Crystal; Functional; Remark; Result
amorphous Si0.7Be0.3O1.15 on 4H-SiC; ML-r2SCAN with hybrid band edges; "a learned potential made the glass; this method failed a lab check"; CBO (Si0.7Be0.3O1.15 relative to 4H-SiC) 2.69 eV
a-Al0.8In0.2O1.5 on SiGe; ML-r2SCAN with hybrid band edges; "a learned potential made the glass; this method failed a lab check"; CBO (Al0.8In0.2O1.5 relative to SiGe) 0.73 eV